Rough figures, taken from calculations and perturbed at random

Calculations on one Si atom in place of a host Hf atom with Lu on the Hf sublattice as its nearest neighbour in monoclinic HfO2 [P21/c] with approximate HSE06 (remark: some electrons of Lu_Hf–Si_Hf(-2) may be the host's own; some electrons of Lu_Hf–Si_Hf(-3) may be the host's own) yield a ε(-2/-3) − E_V of 4.96 eV.